BeGeAs2 (space group I-42d, #122), Be-site vacancy (V_Be), under the most favorable growth conditions for the defect by ML-r2SCAN with HSE06 band edges (remark: further charges may be stable) -> defect formation energy at the valence band maximum (q = +2) 2.3 eV
MgAl3Co3Cu8SbAu16 (space group P-42m) by ML-r2SCAN meta-GGA -> λ × ρ0 16 ×10⁻¹⁶ Ω m²
silver gallium bromide AgGaBr4 (space group I-4, #82) by ML-r2SCAN shifted to the HSE06 gap + spin-orbit coupling -> ordinary refractive index at 589 nm 2.0
C16H12F3NO3 (space group P-1, #2) by ML-r2SCAN + spin-orbit coupling -> spin-splitting energy ΔE (VB) 0.0 meV